ML estimates for possibly hypothetical materials (not simulated directly):

Compound & Method & Remark & E-modulus [GPa] \\
\hline
amorphous germanium zinc indium oxide (Ge₀.₃₆Zn₀.₃₂In₀.₃₂O₁.₅₂) & ML-r2SCAN+rVV10 & a learned potential made the glass & 89 \\
a-Si₃₂.₂Ca₆.₁O₄₃.₈N₁₇.₉ & ML-r2SCAN+rVV10 & a learned potential made the glass & 104 \\
amorphous Co70Al16Sr14 oxide & ML-r2SCAN+rVV10 & a learned potential made the glass & 90 \\
amorphous silicon phosphorus barium oxide (Si₀.₅₆P₀.₂₃Ba₀.₂₁O₁.₉₀₅) & ML-r2SCAN+rVV10 & a learned potential made the glass & 48.2 \\